# Properties predicted by machine learning for possibly hypothetical materials (not first-principles results)

| formula | symmetry | theory | result |
|---|---|---|---|
| monoclinic Zr6Mn9Al2Ga | P2/m | ML-DFT-r2SCAN | reflectance dip wavelength 464 nm |
| hexagonal Ba6Zr10BrO | P63/mcm | ML-DFT-r2SCAN | vibrational free energy F_vib at T = 600 K -217 meV/atom |
| triclinic Mn3Cr4CuSe14 | P1 | ML-r2SCAN+U | Pugh's ductility index (B/G) 2.22 |
| orthorhombic Ba4Au3Si | Pmm2 | ML-DFT-r2SCAN | Fermi-surface rms average of vF 3.71 ×10⁵ m/s |